| formula | space group | method | estimated band gap [eV] |
|---|---|---|---|
| Ga₆SiClO₁₃F₃ | C2 | ML-G0W0 with spin-orbit coupling | 5.45 |